crystal & space group & method & largest harvesting figure [GPa] \\
\hline
BaMg(PO4)F & Cc & ML-r2SCAN meta-GGA & 1.70 \\
Mg2ScTaO6 & P1 & ML-r2SCAN+U and HSE06 & 7.27 \\
Sr2ScAlO5 & Ima2 & ML-r2SCAN meta-GGA & 3.93 \\
HgAg2GeSeS3 & P1 & ML-r2SCAN+rVV10 and r2SCAN & 3.21 \\